Formula, Space group, Case, Theory, Result
Fd-3m CoAl2O4(111) on R-3m CsICl2(01-12), -, -, ML-r²SCAN+rVV10, interface dipole (ID) 0.1 eV
CeCl5Rb, C2/c, -, ML-HSE, estimated lowest direct bandgap including spin-orbit interaction 2.7 eV
Co3Sn3VZn14Zr6, P4mm, -, ML-r²SCAN, spin polarisation of the current 4 %
BLa2PdSr, P4/mmm, -, ML-r²SCAN, small-sphere absorption in water over the 700–1350 nm range 7.6 μm²/μm³
cubic KCl(100) deposited on orthorhombic LaOS(201), -, -, ML-r²SCAN+rVV10, shortest nearest-neighbour distance across the interface 2.6 Å
Ba3Mg3O2S4, Cc, -, ML-r²SCAN+rVV10 and r²SCAN, h⁺ polaron binding energy 148 meV
Fe2Ga9Sc3, Immm, -, ML-r²SCAN, smallest eigenvalue of the unscreened plasma frequency tensor 1.9 eV
BaCuLaSe3, Cmcm, (0 0 1) slab, ML-r²SCAN, direction-averaged surface stress (tensile positive) 0.0 N/m
Be5Cd3Hg2Se10, P2_1, -, ML-r²SCAN+rVV10 and r²SCAN, h⁺ polaron binding energy 32 meV
CaCs3F9Sr2, P-3m1, -, ML-HSE, n_max − n_min 0.00
Cd2GaNbO6, R3, -, ML-r²SCAN, volume per atom 12 Å³ per atom
CsGaMo2O8, P-3, -, ML-r²SCAN+U, bulk modulus 16 GPa